amorphous Ga27Si8Se44Te21 by ML-r2SCAN+D3 (remark: a learned potential made the glass) => formation energy per atom -0.38 eV/atom
ML α-In₂Se₃ (octahedral In down) in contact with TiN(100) by ML-r2SCAN+rVV10 with HSE06 band edges (remark: this method failed a lab check) => electron Schottky barrier -0.55 eV
Ag₂BaGeSe₄ [I222], nitrogen on the selenium site (N_Se) by ML-DD-RSH-CAM (remark: further charges may be stable) => trap level Et − Ev (0/-) 0.03 eV
amorphous Si43Sn5Te52 by ML-r2SCAN+rVV10 (remark: a learned potential made the glass) => elastic modulus 26.1 GPa